Surrogate-model predictions

According to ML-predicted r²SCAN+rVV10, Pt(001) on Si-ended RuSi(111) (caesium chloride structure) (remark: this method has passed no lab check, and failed one on pairs that react) has an ideal work of separation of 4.57 J m-2.
According to ML-predicted r²SCAN+rVV10, the cubic HfIr3(100)/monoclinic Nb2Se(001) interface has an ideal work of separation of 2.87 J m-2.
According to ML-predicted r²SCAN+rVV10, the orthorhombic SrNbO3(010)/cubic CsCl(110) interface (remark: this method failed a lab check: work of separation) has an ideal work of separation of 0.8 J m-2.
At the ML-predicted r²SCAN+rVV10 level, the cubic HfN(100)/tetragonal PtS(001) interface (remark: this method failed a lab check: work of separation) shows an ideal work of separation of 2.14 J m-2.
At the ML-predicted r²SCAN+rVV10 level, the cubic YRh2(110)/cubic Cs2ZrCl6(110) interface (remark: this method failed a lab check: work of separation) shows an ideal work of separation of 0.65 J m-2.
At the ML-predicted r²SCAN+rVV10 level, Fm-3m SrCl2(110) on R-3c Al2O3(01-12) shows an ideal work of separation of 0.6 J m-2.
At the ML-predicted r²SCAN+rVV10 level, the cubic DyH2(111)/tetragonal AuI(001) interface (remark: this method failed a lab check: work of separation) shows an ideal work of separation of 0.53 J m-2.
At the ML-predicted r²SCAN+rVV10 level, the cubic TmAu(110)/cubic C(100) interface (remark: this method failed a lab check: work of separation) shows an ideal work of separation of 2.92 J m-2.
According to ML-predicted r²SCAN+rVV10, the tetragonal Hf3Si2(110)/hexagonal La(0001) interface has an ideal work of separation of 3.12 J m-2.
At the ML-predicted r²SCAN+rVV10 level, the cubic Na(110)/cubic Cu(100) interface shows an ideal work of separation of 1.27 J m-2.
According to ML-predicted r²SCAN+rVV10, the orthorhombic SiSe2(010)/cubic LiH(100) interface has an ideal work of separation of 0.2 J m-2.
According to ML-predicted r²SCAN+rVV10, the hexagonal Ti3Al(0001)/cubic NbIr3(111) interface has an ideal work of separation of 5.8 J m-2.
At the ML-predicted r²SCAN+rVV10 level, the cubic Ag(111)/rhombohedral BiI3(0001) interface (remark: this method failed a lab check: work of separation) shows an ideal work of separation of 0.45 J m-2.
At the ML-predicted r²SCAN+rVV10 level, the cubic Co2FeGa(100)/W(100) (Pm-3n) interface shows an ideal work of separation of 5.14 J m-2.
At the ML-predicted r²SCAN+rVV10 level, Fm-3m Au(110) on F-43m GaSb(110) (remark: this method failed a lab check: work of separation) shows an ideal work of separation of 1.5 J m-2.
According to ML-predicted r²SCAN+rVV10, a CuAu(101)/Ti2N(101) stack (remark: this method has passed no lab check, and failed one on pairs that react) has an ideal work of separation of 2.79 J m-2.
At the ML-predicted r²SCAN+rVV10 level, R-3c Cr2O3(0001) on P-3m1 CaCd2As2(0001) shows an ideal work of separation of 1.22 J m-2.
At the ML-predicted r²SCAN+rVV10 level, the cubic Ti2C(111)/cubic Ti3AlN(111) interface shows an ideal work of separation of 5.8 J m-2.
According to ML-predicted r²SCAN+rVV10, Pm-3m YPt3(110) on Pm-3m Mg3NF3(100) (remark: this method failed a lab check: work of separation) has an ideal work of separation of 1.93 J m-2.
At the ML-predicted r²SCAN+rVV10 level, the cubic YMg(100)/orthorhombic RuB2(110) interface shows an ideal work of separation of 3.36 J m-2.
According to ML-predicted r²SCAN+rVV10, the hexagonal Co(10-11)/cubic Ir(111) interface has an ideal work of separation of 4.91 J m-2.
According to ML-predicted r²SCAN+rVV10, P63/mcm Ta5N6(0001) on P63/mmc Hf2S(0001) has an ideal work of separation of 2.78 J m-2.
At the ML-predicted r²SCAN+rVV10 level, I4/mcm Mo2B(101) on P63/mmc Ti(10-10) shows an ideal work of separation of 5.27 J m-2.
At the ML-predicted r²SCAN+rVV10 level, the tetragonal Nb21S8(100)/hexagonal Nb3Se4(11-20) interface shows an ideal work of separation of 1.84 J m-2.
According to ML-predicted r²SCAN+rVV10, Fm-3m LiBr(100) on P63mc GaN(11-20) has an ideal work of separation of 1.27 J m-2.
According to ML-predicted r²SCAN+rVV10, the cubic HfRu(110)/cubic RuSi(100) interface (remark: this method failed a lab check: work of separation) has an ideal work of separation of 4.36 J m-2.
At the ML-predicted r²SCAN+rVV10 level, the tetragonal MoO2(001)/monoclinic GdTaO4(11-1) interface (remark: this method failed a lab check: work of separation) shows an ideal work of separation of 1.75 J m-2.
According to ML-predicted r²SCAN+rVV10, the cubic Mo(110)/orthorhombic Mo2C(111) interface has an ideal work of separation of 4.81 J m-2.
According to ML-predicted r²SCAN+rVV10, Mo(110) on Si-ended La2SiO5(010) (X1 oxyorthosilicate structure) (remark: this method failed a lab check: a work of adhesion's change between two substrates) has an ideal work of separation of 1.35 J m-2.
According to ML-predicted r²SCAN+rVV10, the hexagonal NbN(10-10)/tetragonal Ca4P2O(001) interface (remark: this method failed a lab check: work of separation) has an ideal work of separation of 1.28 J m-2.
At the ML-predicted r²SCAN+rVV10 level, the orthorhombic NaAlF4(010)/HfO2(110) (Pca21) interface shows an ideal work of separation of 1.47 J m-2.
According to ML-predicted r²SCAN+rVV10, the monoclinic Ca3WO6(010)/tetragonal Ga2AsP(100) [zincblende (110)] interface has an ideal work of separation of 1.33 J m-2.